Within ML-r2SCAN+U, AcCu₃InReZr₂O₁₂ in P-1, No. 2 is found to have a bulk elastic modulus of 164 GPa.
Y₆TeS₁₂ in R-3, No. 148 was studied in ML-DFT (r2SCAN), where its bulk elastic modulus equals 68 GPa.
Ti2MnVCu15Sn2 in P4/mmm was studied in ML-DFT (r2SCAN), where its bulk elastic modulus equals 139 GPa.
Sr₂Cu₂Al in Fmmm, No. 69 was studied in ML-DFT (r2SCAN), where its bulk elastic modulus equals 39.7 GPa.